According to ML-r2SCAN+rVV10, tetragonal tungsten trioxide (001) grown on orthorhombic gadolinium scandate (001) has a dipole potential step across the interface of 1.1 eV.

At the ML-r2SCAN+rVV10 level, Imma SiB3(110) on Fm-3m NiO(100) shows a dipole potential step across the interface of 0.7 eV.

At the ML-r2SCAN+rVV10 level, R-3m Ti5Al2C3(0001) on P-4m2 HgCdTe2(001) [zincblende (100)] shows a dipole potential step across the interface of 0.5 eV.

According to ML-r2SCAN+rVV10, rhombohedral nickel(II) sulfide (10-11) grown on hexagonal cadmium sulfide (10-10) has a dipole potential step across the interface of 0.0 eV.

At the ML-r2SCAN+rVV10 level, orthorhombic trinickel boride (010) grown on trigonal Ag2BaS2(0001) shows a dipole potential step across the interface of 0.7 eV.

According to ML-r2SCAN+rVV10, cubic vanadium nitride (100) grown on orthorhombic bismuth trifluoride (101) has a dipole potential step across the interface of -0.6 eV.

According to ML-r2SCAN+rVV10, orthorhombic zinc orthostannate (101) [spinel (111)] grown on hexagonal boron nitride (0001) has a dipole potential step across the interface of 0.9 eV.

At the ML-r2SCAN+rVV10 level, cubic YPt2(110) grown on orthorhombic zinc orthostannate (001) [spinel (100)] shows a dipole potential step across the interface of -0.4 eV.

According to ML-r2SCAN+rVV10, rhombohedral barium hexafluorogermanate (11-20) grown on rhombohedral gallium oxide (10-11) has a dipole potential step across the interface of -0.6 eV.

According to ML-r2SCAN+rVV10, hexagonal Zr3Al3C5(0001) grown on orthorhombic silicon diselenide (010) has a dipole potential step across the interface of -1.4 eV.

At the ML-r2SCAN+rVV10 level, cubic CoGa(110) grown on orthorhombic Cu3AsS4(010) shows a dipole potential step across the interface of -0.1 eV.

According to ML-r2SCAN+rVV10, cubic strontium fluoride (110) grown on hexagonal Ba4Ta2O9(0001) has a dipole potential step across the interface of 1.2 eV.

According to ML-r2SCAN+rVV10, cubic cobalt aluminide (110) grown on orthorhombic tin monosulfide (100) has a dipole potential step across the interface of 1.0 eV.

According to ML-r2SCAN+rVV10, cubic platinum(100) grown on rhombohedral cesium oxide (0001) has a dipole potential step across the interface of 4.0 eV.

According to ML-r2SCAN+rVV10, cubic aluminum phosphide (110) grown on cubic sodium sulfide (110), lattice match 3 has a dipole potential step across the interface of 2.4 eV.

At the ML-r2SCAN+rVV10 level, tetragonal copper zinc germanium selenide (001) grown on rhombohedral KHoS2(10-14) shows a dipole potential step across the interface of 0.9 eV.

At the ML-r2SCAN+rVV10 level, Cmcm TaB(010) on Fm-3m PbSe(100) shows a dipole potential step across the interface of 0.3 eV.

According to ML-r2SCAN+rVV10, cubic ruthenium ditelluride (100) grown on gadolinium phosphide (110) [F-43m] has a dipole potential step across the interface of 0.8 eV.

At the ML-r2SCAN+rVV10 level, cubic germanium telluride (100) grown on orthorhombic barium chloride (100) shows a dipole potential step across the interface of -0.1 eV.

At the ML-r2SCAN+rVV10 level, P-3m1 Ag2F(10-10) on Pnnm FeP2(010) shows a dipole potential step across the interface of -0.2 eV.

At the ML-r2SCAN+rVV10 level, orthorhombic rubidium pentasulfide (001) grown on trigonal BaMg2Sb2(0001) shows a dipole potential step across the interface of -1.0 eV.

According to ML-r2SCAN+rVV10, trigonal BaMg2Bi2(0001) grown on cubic boron arsenide (100), lattice match 2 has a dipole potential step across the interface of -1.8 eV.

At the ML-r2SCAN+rVV10 level, P63/mmc Ta3AlC2(0001) on Pn-3m Cu2O(110) shows a dipole potential step across the interface of 1.0 eV.

According to ML-r2SCAN+rVV10, cubic ruthenium ditelluride (100) grown on cubic strontium selenide (100) has a dipole potential step across the interface of 0.8 eV.

At the ML-r2SCAN+rVV10 level, I4/mmm SnF4(001) on R-3 NaBiO3(0001) shows a dipole potential step across the interface of 1.4 eV.

At the ML-r2SCAN+rVV10 level, tetragonal NbBO4(100) grown on monoclinic gallium oxide (100) shows a dipole potential step across the interface of 0.6 eV.

According to ML-r2SCAN+rVV10, cubic LiGa(110) grown on tetragonal lanthanum oxyfluoride (101), lattice match 2 has a dipole potential step across the interface of 1.2 eV.

According to ML-r2SCAN+rVV10, P21/c SrNb2O6(101) on Cmc21 Bi2SiO5(100), fit 4 has a dipole potential step across the interface of -0.5 eV.

According to ML-r2SCAN+rVV10, orthorhombic palladium diselenide (001) grown on orthorhombic AlGaN2(100) [wurtzite (11-20)] has a dipole potential step across the interface of -0.2 eV.

At the ML-r2SCAN+rVV10 level, cubic aluminum phosphide (110) grown on tetragonal Ba2ZrO4(001) shows a dipole potential step across the interface of 3.0 eV.

At the ML-r2SCAN+rVV10 level, I-42d CaGeN2(110) on P4mm BaTiO3(100) shows a dipole potential step across the interface of -1.1 eV.

According to ML-r2SCAN+rVV10, orthorhombic CsCuO(010) grown on tetragonal barium calcium tungstate (112) has a dipole potential step across the interface of -1.8 eV.